| compound | symmetry | case | theory | remark | acceptor ionization energy (0/−1) [eV] |
|---|---|---|---|---|---|
| RbHfF5 | Cmce, orthorhombic | C-for-Hf substitution (CHf) | ML-HSE | further charges may be stable | 5.80 |
| MgBeSn2As4 | I-4, tetragonal | C-for-As substitution (CAs) | ML-r2SCAN+rVV10 with HSE06 band edges | further charges may be stable | 0.01 |
| ordered Ga0.25Al0.75N | P-43m, cubic | Ho-for-Ga substitution (HoGa) | ML-DD-RSH-CAM | further charges may be stable; 4f levels left out | 5.57 |
| Li8N2Se | I41md | F on Se's site | ML-DD-RSH-CAM | further charges may be stable | 3.02 |
| Ba2Si5N8 | Pmn21, orthorhombic | Rb-for-Ba substitution (RbBa) | ML-HSE | further charges may be stable | 0.62 |
| SiC (silicon carbide) | R3m, rhombohedral | Mg-for-Si substitution (MgSi) | ML-DD-RSH-CAM | further charges may be stable | 0.87 |
| P2Te2O9 | Cc, monoclinic | vanadium-for-O substitution | ML-r2SCAN with HSE06 band edges | further charges may be stable | 3.35 |
| KMoO2 | R-3m, rhombohedral | Co-for-Mo substitution (CoMo) | ML-r2SCAN with HSE06 band edges | further charges may be stable | 1.64 |
| YMo2SbO9 | C2/c, monoclinic | vacant O site (VO) | ML-r2SCAN with HSE06 band edges | further charges may be stable | 3.80 |
| BeSnAsP | I212121 | N on As's site | ML-r2SCAN with HSE06 band edges | further charges may be stable | 1.06 |
| BaAgCr2O8 | P-1, triclinic | vacant Ag site (VAg) | ML-HSE | further charges may be stable | 1.04 |
| Zn3InGaO6 | R3m, rhombohedral | Li-for-Zn substitution (LiZn) | ML-r2SCAN with HSE06 band edges | further charges may be stable | 0.63 |